Surrogate-model predictions

P21/c Ca3WO6(001) on Pmc21 InGaN2(100) [wurtzite (11-20)] by estimated r²SCAN+rVV10 -> separation work 2.3 J/m^2
Sr(001) on Ni2B(112) (CuAl2 structure) by estimated r²SCAN+rVV10 (remark: this method has passed no lab check, and failed one on pairs that react) -> ideal work of separation (W_sep) 2.36 J/m^2
GaAs(110)/AgI(110) by estimated r²SCAN+rVV10 -> separation work 0.39 J/m^2
BaNb₄O₆(100)/Ba₂Nb₅O₉(001) by estimated r²SCAN+rVV10 -> separation work 3.37 J/m^2
P63/mmc Ti2InN(0001) on I-42d CaGeN2(110) by estimated r²SCAN+rVV10 (remark: this method failed a lab check: work of separation) -> separation work 3.11 J/m^2
Sr₃Ti₂O₇(001)/CdCN₂(01-12) by estimated r²SCAN+rVV10 -> separation work 0.58 J/m^2
Li₂Se(110)/AgAlSe₂(101) by estimated r²SCAN+rVV10 -> separation work 0.49 J/m^2
Pm-3m TbMg(100) on I4/m Hf5Te4(110) by estimated r²SCAN+rVV10 -> separation work 1.88 J/m^2